Wherever a method is named below, the value is a machine-learned estimate of what it would give, not a calculation or measurement. Some random noise has been added.

The ML-estimated DFT-HSE06 number for the binding energy E<sub>b</sub> (neutral pair from neutral constituents, positive if bound) of a defect pair of aluminum in an interstitial position and a substitutional barium impurity in Si-I is 3.1 eV.
ML-estimated DFT-HSE06 association energy for neutral pair from neutral constituents (positive means attraction) for a gold–calcium defect pair (Au_i–Ca_Si) in zinc-blende SiGe (ordered mixed crystal): about 2.3 eV.
For Re on Si's site next to Ta on Ge's site in zinc-blende SiGe (F-43m, an ordered alloy), ML-estimated DFT-HSE06 gives the pairing energy for neutral pair from neutral constituents (positive if bound) as 2.66 eV.
Next is a complex of Pt at an interstitial site and Ta at an interstitial site ($\mathrm{Pt_{i}}$–$\mathrm{Ta_{i}}$) in zinc-blende SiGe (F-43m, No. 216, alloy with ordered site occupancy), where ML-estimated DFT-HSE06 puts the association energy (energy cost of separating the pair) for neutral pair from neutral constituents at 0.85 eV.
For the E$_b$ (positive means attraction) for neutral defects for the ($\mathrm{Co_{Ge}}$–$\mathrm{Nb_{Ge}}$) defect complex in diamond-cubic Ge (Fd$\bar{3}$m), the ML-estimated DFT-HSE06 value is 2.39 eV.
If you need the binding energy (positive if they attract) (between neutral defects) for copper in an interstitial position complexed with a substitutional lithium atom in Si (silicon), ML-estimated DFT-HSE06 gives about 3.3 eV.
ML-estimated DFT-HSE06 | interstitial Hf attached to a complex of one vacancy and one B on adjoining lattice sites in Si (elemental silicon) (remark: all defects neutral) | incremental interstitial binding energy | 4.6 eV
Within the ML-estimated DFT-HSE06 approximation, the trap binding energy (last interstitial only, all species neutral, positive if trapped) for diamond-cubic germanium containing an extra Co atom between lattice sites attached to a single ZnV defect takes the value about 3.2 eV.
